According to an ML model of a learned potential, amorphous As16Sb36Ge10Te22Si16 has a mass density ρm of 5.2 g/cc.
According to an ML model of a learned potential, glassy Si0.55La0.4Ti0.05Ox has a mass density ρm of 4.1 g/cc.
At the ML model of a learned potential level, glassy Sb–Te (17 at.% Sb and 83 at.% Te) shows a mass density ρm of 6.1 g/cc.
According to an ML model of a learned potential, amorphous As23S46Te31 has a mass density ρm of 4.0 g/cc.
At the ML model of a learned potential level, glassy Ga–Si–Se–S (21 at.% Ga, 29 at.% Si, 45 at.% Se and 5 at.% S) shows a mass density ρm of 3.8 g/cc.
At the ML model of a learned potential level, glassy magnesium silicon tantalum oxynitride (Mg0.39Si0.39Ta0.22O0.86N0.573) shows a mass density ρm of 4.5 g/cc.
According to an ML model of a learned potential, glassy silicon lanthanum oxynitride (Si0.69La0.31O0.961N0.589) has a mass density ρm of 4.1 g/cc.
At the ML model of a learned potential level, glassy Ge–Si–As–S (38 at.% Ge, 9 at.% Si, 9 at.% As and 44 at.% S) shows a mass density ρm of 3.3 g/cc.
According to an ML model of a learned potential, amorphous Si38Al33Ta29 oxynitride with 29% N has a mass density ρm of 4.5 g/cc.
According to an ML model of a learned potential, glassy La0.65Si0.32Y0.03Ox has a mass density ρm of 5.2 g/cc.
At the ML model of a learned potential level, glassy Ge–Si–Te–Se (9 at.% Ge, 20 at.% Si, 30 at.% Te and 41 at.% Se) shows a mass density ρm of 4.0 g/cc.
According to an ML model of a learned potential, glassy Ge–Si–Sb–Se (26 at.% Ge, 21 at.% Si, 18 at.% Sb and 35 at.% Se) has a mass density ρm of 4.3 g/cc.
At the ML model of a learned potential level, glassy Si0.58Ta0.42Ox shows a mass density ρm of 4.2 g/cc.
According to an ML model of a learned potential, glassy La0.47Al0.32Ti0.12Si0.09Ox has a mass density ρm of 4.8 g/cc.
At the ML model of a learned potential level, glassy aluminum lanthanum oxide (La/(Al+La) = 0.07) shows a mass density ρm of 3.3 g/cc.
At the ML model of a learned potential level, glassy Si0.35Sc0.33Al0.32Ox shows a mass density ρm of 2.9 g/cc.